Machine-learned estimates follow: all values approximate what the named method would give, and none is a calculation or measurement. Some random noise has been added.

For a system consisting of the Cu(111)/B-ended TaB2(0001) (aluminium diboride structure) junction incorporating a sheet density of 1.2e15 H atoms per cm² (remark: this method has passed no lab check, and failed one on pairs that react), the ML-estimated r2SCAN+rVV10 film-substrate work of separation (including relaxation, with the impurity remaining on the surface where it is more stable) is 0.7 J/m2.
Evaluating the relaxed film-substrate work of separation for Au(001) in contact with Si-ended CoSi(111) (FeSi structure) across an interface containing 0.81 ML of H (remark: not checked against measurements) with ML-estimated r2SCAN gives 1.0 J/m².
[ML-estimated r2SCAN] The solute segregation energy (energy with the dopant at its preferred interface site less that with it in the semiconductor) for an extra Au atom between lattice sites in the interfacial region of Li/Ge(111) (remark: an idealized interface) is -3.36 eV.
For silicon containing one Hf atom in an interstitial position and substitutional C as nearest neighbours, the pair binding strength (energy by which the neutral pair lies below its separate neutral constituents) at the ML-estimated HSE06 level of theory is 0.43 eV.
Applied to C49-type TiSi2(111) coated with Al3Sc(111), with an amount of C equivalent to 0.19 ML at the boundary (remark: this method has passed no lab check, and failed one on pairs that react), ML-estimated r2SCAN+rVV10 gives the work of separation (relaxed separated slabs minus the joined interface, per unit area, with the impurity on its preferred side) as 2.37 J/m².
Evaluating the binding energy (drop in energy from two distant neutral defects to one neutral pair) for a pair of adjacent defects in Si comprising Cl occupying one Si site and the Li-on-Si substitution with ML-estimated HSE06 gives about 3.3 eV.
Modelling a dopant-vacancy complex of composition SbPV in germanium with ML-estimated HSE06, one finds that the vacancy-dopant cluster binding energy (amount by which the neutral cluster lies below all its isolated neutral parts) is about 3.0 eV.
The ML-estimated HSE06 result for the neutral-interstitial binding energy of interstitial Zr added to the Bi2V cluster in silicon is about 2.3 eV.
In the case of the Co interstitial at the boundary between Si(110) and a film of ZrMo2 (relaxed from COD 1522745) (remark: an idealized interface), the segregation energy (negative when the best interface site is more stable than a site inside the semiconductor) from ML-estimated r2SCAN is -3.97 eV.
Density functional theory with ML-estimated r2SCAN puts the dopant segregation energy for substitutional Se on the Si site at the interface of Si(001) with an overlayer of Os (hcp) (remark: an idealized interface) at -2.0 eV.
According to ML-estimated r2SCAN+rVV10, the work of separation for NiAl(110) bonded to TiB(101) (FeB structure) with 14.4 C atoms per square nanometre in between (remark: this method has passed no lab check, and failed one on pairs that react) equals about 2.49 J/m².
Estimated work of separation (relaxed, with the impurity staying on whichever surface gives the lower energy) for a layer of Ti(0001) on a substrate of Sr-ended orthorhombic perovskite-type SrHfO3(010) with an amount of B equivalent to 0.86 ML sandwiched between them (remark: this method failed a lab check: a work of adhesion's change between two substrates) (ML-estimated r2SCAN+rVV10): 1.4 J/m2.
The binding energy (neutral pair relative to its separate neutral parts, positive if bound) obtained with ML-estimated HSE06 for ZnTe with the As-on-Te substitution sitting right next to the Pd_i defect is about 1.59 eV.
At the ML-estimated HSE06 level, the pair binding energy (energy of the isolated neutral defects minus that of the neutral pair) for substitutional Cl paired with the O interstitial at nearest-neighbour distance in Si (Fd-3m) is 1.77 eV.
For an overlayer of Nb(110) on CuAl2-type Ta2B(101) with S at a coverage of 0.83 ML at the buried interface (remark: not checked against measurements), ML-estimated r2SCAN gives the impurity-modified work of separation as 2.7 J/m2.
